| formula | theory | remark | average cation coordination |
|---|---|---|---|
| amorphous 21.2La$_2$O$_3$-40HfO$_2$-38.8SiO$_2$ (mol%) | ML-r²SCAN+rVV10 | a learned potential made the glass | 5.83 |